Estimated by a model fitted to DFT

1. P6/mmm hafnium diboride (0001)/P6₃/mmc beryllium(0001) stack: ML-predicted r2SCAN+rVV10 work of separation 4.3 J/m²
2. R-3m Y2C(10-14) on Fd-3m HfW2(100): ML-predicted r2SCAN+rVV10 work of separation 3.2 J/m²
3. P6₃/mcm Zr₅Si₃(0001)/P3̄m1 CaMg₂Sb₂(0001) stack: ML-predicted r2SCAN+rVV10 (remark: this method failed a lab check: work of separation) work of separation 2.4 J/m²